GaHf$_2$MoN$_5$ (R3m)
functional: ML-r²SCAN
formation energy: -1.11 eV per atom

Cs$_3$Sc$_2$Ge$_2$BiTe$_8$ (Pc)
functional: ML-r2SCAN+rVV10
formation energy: -0.96 eV per atom

Y3Si2N (P4/mbm)
functional: ML-HSE
formation energy: -1.05 eV per atom

ScRhPtZn (F$\bar{4}$3m)
functional: ML-r²SCAN
formation energy: -0.93 eV per atom

Ba$_2$InSb$_3$O$_8$ (P2$_1$)
functional: ML-r2SCANh
formation energy: -2.00 eV per atom

Ba$_2$SrCu$_2$ (P$\bar{1}$)
functional: ML-r²SCAN
formation energy: 0.00 eV per atom

Co2Ni2Ir (C2/m)
functional: ML-r²SCAN
formation energy: 0.03 eV per atom

HfNbS4 (C2/m)
functional: ML-r2SCAN+rVV10
formation energy: -1.47 eV per atom

In2RuO5 (P-3c1)
functional: ML-r²SCAN
formation energy: -1.48 eV per atom

K$_4$YU$_3$S$_8$ (R$\bar{3}$m)
functional: ML-r2SCAN+rVV10
formation energy: -1.91 eV per atom

Ni$_6$SbIn (Fm$\bar{3}$m)
functional: ML-r²SCAN
formation energy: -0.07 eV per atom

AlPt$_6$AuSi$_4$ (P$\bar{4}$3m)
functional: ML-r²SCAN
formation energy: -0.65 eV per atom

La$_6$As$_2$PS$_3$ (C2/m)
functional: ML-r2SCAN+rVV10
formation energy: -2.19 eV per atom

Mg$_3$Te$_2$Se (Cmc2$_1$)
functional: ML-r2SCAN+rVV10
formation energy: -1.17 eV per atom

SnGe$_2$O$_4$ (P4$_2$/mbc)
functional: ML-r²SCAN
formation energy: -1.48 eV per atom

ScMn$_6$P$_4$ (P$\bar{6}$m2)
functional: ML-r²SCAN
formation energy: -0.72 eV per atom